Estimates, from a fitted model

ML-estimated lattice constant a [Å]
AsInSe4Sn (R-3m, No. 166) | 4.634
ErB2Os3 (P6/mmm, No. 191) | 5.505
TmOF (P4/nmm, No. 129) | 3.836
Ba3ZnNiO6 (R-3c) | 10.04
V2YbNdO8 (I4_1/amd, No. 141) | 7.47